Surrogate-model predictions for known or invented materials (not simulated directly):

formula, space group, system, functional, remark, result
HfNb3(CdO4)6, #146, -, ML-DFT (r2SCAN), -, m_e* in the ab plane 15.6 m₀
ZrCeTe4, #10, -, ML-r2SCAN+rVV10, -, "ε″ (interband, 1.25 eV) 14.3"
Li3Nd3Mo2O12, #230, -, ML-DFT (r2SCAN), 4f moments left out, magnon energy bandwidth 12.8 meV
ZrPbSnO4, P4122, -, ML-r2SCAN+U, -, compressional wave velocity 3.87 km s⁻¹
Si6H4Sr2O4, Pbca, -, ML-r2SCAN+rVV10 shifted to the HSE06 gap, -, optical birefringence (λ → ∞) 0.123
Sr2Nb24Al10Pd, #115, -, ML-DFT (r2SCAN), -, unscreened free-electron (Drude) plasma energy 2.68 eV
Zr4InSiC2, P-6m2, -, ML-DFT (r2SCAN), -, ρλ 19.6 ×10⁻¹⁶ Ω m²
SrAg2CuZn, #44, -, ML-DFT (r2SCAN), -, K 60 GPa
NiPt5In2, #139, -, ML-DFT (r2SCAN), -, "ε″ (interband, 1 eV) 48.7"
BaU3O10, #60, -, ML-DFT (r2SCAN), -, C12 62 GPa
CaLa2N, R-3m, -, ML-r2SCAN+rVV10, -, solar absorptivity of the opaque material 45.5 %
CaMgGe, #62, "germanium interstitial (Ge_i), in the growth limit that most favours this defect", ML-r2SCAN with HSE06 band edges, further charges may be stable, energy of formation for net charge +2 with the electron chemical potential at the VBM 2.80 eV
Al5VCr2O12, R-3c, (10-14) surface, ML-r2SCAN+U, -, filled surface-state position with respect to the VB maximum 0.350 eV
Pt3Ru2, #12, -, ML-DFT (r2SCAN), -, logarithmic volume derivative of the magnetic moment 8.68
In4SbS8, #8, -, ML-DFT (r2SCAN), -, "ε″ (interband, 3 eV) 3.49"
Ba2Ag4RuAl3, #115, -, ML-DFT (r2SCAN), -, "ε″ (interband, 5 eV) 4.15"